Wherever a method is named below, the value is a machine-learned estimate of what it would give, not a calculation or measurement. Some random noise has been added.

What does surrogate HSE06 give for the defect-pair binding energy of a defect pair in SiGe with a single Pt interstitial next to an extra Ta atom between lattice sites (remark: all defects neutral)? 1.0 eV.
The predicted binding energy (drop in energy from two distant neutral defects to one neutral pair) for the first-neighbour pair formed by a single W atom replacing Hf and substitutional Ga on the Hf site in hafnon, HfSiO4, using surrogate HSE06, is 2.26 eV.
According to surrogate HSE06, the pair binding energy (neutral charge states, negative if unbound) for Ru at a site normally held by Ge adjacent to the Li-on-Si substitution in SiGe, ordered as zinc blende (the real alloy is random) equals 1.4 eV.
Estimated minimum segregation energy (interface minus semiconductor interior, at the most favourable site) for one Na atom in an interstitial position located at the Si(110)/Zr5Ge3 boundary (remark: an idealized interface) (surrogate r2SCAN): -1.1 eV.
With the surrogate HSE06 functional, the interstitial detachment energy (cost of moving the added interstitial far from the cluster, all species neutral) for Ag at an interstitial site held at the dopant-decorated vacancy SV in silicon works out to 3.93 eV.
Question: For the Al_Ge substitutional defect located at the Ge(111)/Nb3Ge boundary (remark: an idealized interface), what is the interface segregation energy in surrogate r2SCAN? Answer: -0.8 eV.
The surrogate r2SCAN+rVV10 relaxed separation energy per unit area for RuAl(110) on Sr-ended orthorhombic perovskite-type SrHfO3(101) with B at 0.35 monolayer coverage trapped beneath the film (remark: this method failed a lab check: a work of adhesion's change between two substrates) is 2.1 J/m².
The value we adopt for the surrogate r2SCAN work of separation of the interface between Cu(001) and N-ended TaN(10-12) (tungsten carbide structure) containing 2.2e14 C atoms per square centimetre (remark: not checked against measurements) is 1.64 J/m².
The best-site segregation energy (interface minus semiconductor interior) obtained with surrogate r2SCAN for an extra Cr atom between lattice sites at the junction of amorphous Ca0.8Ge0.2O1.2 and SiGe(001) (remark: an idealized interface; a learned potential made the glass) is -1.9 eV.
For reference, the surrogate r2SCAN+rVV10 relaxed film-substrate work of separation for the interface between Cr(110) and FeB-type TiB(101) containing Cr impurities at 1.0e15 cm⁻² (remark: this method has passed no lab check, and failed one on pairs that react) is 4.7 J/m2.
Entry for the Rh(001)-on-lithium niobate-type LiNbO3(11-20) interface carrying 1.1e15 S atoms per square centimetre (remark: this method failed a lab check: a work of adhesion's change between two substrates): surrogate r2SCAN+rVV10 impurity-modified work of separation = 0.5 J/m2.
Result for HfZrO4 with a single Ta interstitial sitting right next to the Al-on-Hf substitution, surrogate HSE06 level, pair binding energy (energy of the isolated neutral defects minus that of the neutral pair): 5.96 eV.
Estimated pairing energy (isolated neutral defects minus neutral pair, positive if bound) for Cd substituting for Si immediately neighbouring a single Ti interstitial in 4H-SiC (surrogate HSE06): 3.8 eV.
For a single Sn atom replacing Si located at the SiGe(001)/CoSi2 boundary (remark: an idealized interface), the surrogate r2SCAN dopant segregation energy (best interface site relative to the semiconductor interior, negative if the interface is preferred) is -0.2 eV.
With surrogate HSE06, the defect-pair binding energy (all species neutral, positive for attraction) for the Ge monovacancy as a nearest neighbour of a substitutional Bi atom in Ge is 1.7 eV.
